Compound, Space group, System, Functional, Remark, Result
3C-SiC(110)/PtCoO2 interface, -, -, ML-r2SCAN with HSE06 band edges, this method failed a lab check, n-type barrier height 0.40 eV
SnSe(100) (Pnma) on SiO2(110) (I-42d), -, -, ML-r2SCAN+rVV10, this method failed a lab check, work of separation 0.93 J/m²
Y8Si16OsRu7, I4/mcm, -, ML-DFT (r2SCAN), -, formation energy -0.83 eV atom⁻¹
Au2Hf3, #127, -, ML-DFT (r2SCAN), -, room-temperature resistivity 87 μΩ·cm
WC-type ruthenium carbide, -, -, ML-DFT (PBEsol), -, room-temperature resistivity 7.1 μΩ·cm
AlAsO4(0001) on InGaP2(112) [zincblende (110)], -, -, ML-r2SCAN+rVV10, this method failed a lab check, work of separation 0.82 J/m²
"SrHf0.5Ti0.5O3/Ba0.5Sr0.5TiO3 heterostructure, pseudomorphic on LaGaO3(001)", -, -, an ML model of a dielectric-dependent hybrid + SOC, this method failed a lab check, CBM of Ba0.5Sr0.5TiO3 relative to SrHf0.5Ti0.5O3 -0.98 eV
Pt(001) on MgSiN2(010) (β-NaFeO2 structure), -, -, ML-r2SCAN+rVV10, this method failed a lab check, work of separation 2.33 J/m²
Os(0001)/Al-terminated LiAlO2(101) interface, -, -, ML-r2SCAN+rVV10 with HSE06 band edges, -, n-type barrier height 3.43 eV
RuAl(110) on TaN-ended TaN(10−11) (tungsten carbide structure), -, -, ML-r2SCAN+rVV10, this method failed a lab check, work of separation 3.67 J/m²
glassy Si0.66Ca0.2W0.14O1.48N0.3, -, -, ML-r2SCAN+rVV10, a learned potential made the glass, elastic modulus 78 GPa
Ag2O6P2Zn, #148, "neutral point defect V_{O}, in the oxygen-rich limit", ML-DFT (r2SCAN), -, ΔEf 3.93 eV
amorphous Si46Zn45Ti9 oxide, -, -, ML-DFT (r2SCAN), a learned potential made the glass, predicted energy gap including band tails 3.29 eV
CdSe(000-1)/Nb3Te interface, -, -, ML-DFT (r2SCAN), -, interfacial energy per unit area (γ_int) 0.17 J/m²
CrZnZr2, #123, -, ML-DFT (r2SCAN), -, plasma energy ħω_p 3.52 eV
AlNaSe2(211) surface, #122, -, ML-r2SCAN+rVV10, -, surface energy 0.63 J/m²
Ba2Cu2In2O3Sc8, #139, -, ML-DFT (r2SCAN), -, compression modulus 54 GPa
glassy (HfO2)0.59(CaO)0.27(SiO2)0.14, -, -, ML-r2SCAN+rVV10, a learned potential made the glass, elastic modulus 111 GPa
a-Y0.6Ge0.4O1.24Ti0.31 gate dielectric on 4H-SiC, -, -, ML-r2SCAN with hybrid band edges, a learned potential made the glass; this method failed a lab check, conduction-band offset ΔEc (Y0.6Ge0.4O1.24Ti0.31 minus 4H-SiC) -0.05 eV
AgCd2F5, P3m1, -, ML-r2SCAN and HSE06, -, εs 8.7
LaAgO3, Pbcm, -, ML-DFT (r2SCAN), -, compression modulus 111 GPa
ordered Cd0.375Zn0.625Br2, #10, -, ML-r2SCAN+rVV10, -, electron band mass 0.35 m_e
AlSi, #65, -, ML-DFT (r2SCAN), -, room-temperature resistivity 8.9 μΩ·cm
As8LaMg3P8(201) surface, #92, -, ML-DFT (PBEsol), -, surface energy 0.64 J/m²